# Output of a DFT surrogate for real and hypothetical materials (not calculations)

Calculations on In in the Ti matrix (T = 700 K) with ML-r2SCAN yield a Gibbs free energy of grain boundary segregation of -0.2 eV.
Calculations on Pd in the Ru matrix (T = 900 K) with ML-r2SCAN yield a Gibbs free energy of grain boundary segregation of -0.4 eV.
With ML-r2SCAN, we obtain for Sb in the Cu matrix (T = 700 K) a Gibbs free energy of grain boundary segregation of -0.7 eV.
With ML-r2SCAN, we obtain for Ca in Rh at 700 K a Gibbs free energy of grain boundary segregation of -1.2 eV.
With ML-r2SCAN, we obtain for Au in the Cu matrix (T = 850 K) a Gibbs free energy of grain boundary segregation of -0.3 eV.
Calculations on Ba in Pt at 550 K with ML-r2SCAN yield a Gibbs free energy of grain boundary segregation of -2.0 eV.
Calculations on O in the Ru matrix (T = 450 K) with ML-r2SCAN yield a Gibbs free energy of grain boundary segregation of -1.5 eV.
With ML-r2SCAN, we obtain for titanium in hexagonal close-packed cobalt at 450 K a Gibbs free energy of grain boundary segregation of -0.3 eV.
With ML-r2SCAN, we obtain for Ca in the Al matrix (T = 450 K) a Gibbs free energy of grain boundary segregation of -1.1 eV.
Calculations on S in the Cu matrix (T = 650 K) with ML-r2SCAN yield a Gibbs free energy of grain boundary segregation of -1.0 eV.
Calculations on Sr in Cu at 750 K with ML-r2SCAN yield a Gibbs free energy of grain boundary segregation of -1.9 eV.
Calculations on O in W at 850 K with ML-r2SCAN yield a Gibbs free energy of grain boundary segregation of -3.1 eV.
With ML-r2SCAN, we obtain for Sn in Cu at 450 K a Gibbs free energy of grain boundary segregation of -0.6 eV.
With ML-r2SCAN, we obtain for Bi in Ni at 800 K a Gibbs free energy of grain boundary segregation of -1.1 eV.
Calculations on Sb in the Co matrix (T = 900 K) with ML-r2SCAN yield a Gibbs free energy of grain boundary segregation of -0.7 eV.
Calculations on Ga in the Ag matrix (T = 750 K) with ML-r2SCAN yield a Gibbs free energy of grain boundary segregation of -0.2 eV.
With ML-r2SCAN, we obtain for B in Rh at 800 K a Gibbs free energy of grain boundary segregation of -1.1 eV.
Calculations on B in Al at 400 K with ML-r2SCAN yield a Gibbs free energy of grain boundary segregation of -0.9 eV.
With ML-r2SCAN, we obtain for Bi in the Rh matrix (T = 600 K) a Gibbs free energy of grain boundary segregation of -0.9 eV.
With ML-r2SCAN, we obtain for Ga in the Cu matrix (T = 650 K) a Gibbs free energy of grain boundary segregation of -0.2 eV.
With ML-r2SCAN, we obtain for Cu in the Ti matrix (T = 400 K) a Gibbs free energy of grain boundary segregation of -0.4 eV.
With ML-r2SCAN, we obtain for Cd in the Rh matrix (T = 750 K) a Gibbs free energy of grain boundary segregation of -0.6 eV.
Calculations on Ge in the Cu matrix (T = 800 K) with ML-r2SCAN yield a Gibbs free energy of grain boundary segregation of -0.4 eV.
With ML-r2SCAN, we obtain for Sn in the Mo matrix (T = 450 K) a Gibbs free energy of grain boundary segregation of -0.9 eV.